Surrogate-model predictions

Crystal & Space group & Case & Method & Binding energy of the complex (B(Hf)[0] + Zr(Hf)[0] ⇌ (B(Hf)–Zr(Hf))[0], positive if bound) [eV] \\
\hline
monoclinic HfO2 & P21/c & B on Hf's site next to Zr on Hf's site & ML-predicted HSE06 & 0.05 \\